Estimates, from a fitted model

For each compound: ML-estimated C_44 [GPa]; ML-estimated room-temperature thermal conductivity [W/(cm K)]
K₈SiO₆ (P6₃cm, #185): 13.7 0.0138
MnSiCu₂: 93 0.269
Fe₀.₆₄Cu₀.₃₆: 78 0.53
Cr₀.₂Fe₀.₈: 116 0.199
Ba2Ce2Pt3O12: 39.8 0.0323
Nb4.77Se0.32Te3.68: 62 0.0379
Mg1.64Ho3.36Rh (F-43m): 25.8 0.0194
Tl2Ba2CuTe6: 13.0 0.0060